Rough figures, taken from calculations and perturbed at random

Within approximate HSE06 hybrid DFT, the ($\mathrm{C_{O}}$ + $\mathrm{Ga_{Al}}$) complex in sapphire (Al$_2$O$_3$) (remark: C_O–Ga_Al(+4) may not be converged) is found to have a transition level (+4/+3) above E$_v$ of 1.1 eV. Within approximate HSE06 hybrid DFT, the ($\mathrm{N_{O}}$ + $\mathrm{Cu_{i}}$) complex in monoclinic HfO$_2$ (P2$_1$/c, monoclinic) (remark: the host may rearrange around N_O–Cu_i(-2)) is found to have a transition level (0/−2) above E$_v$ of 5.35 eV.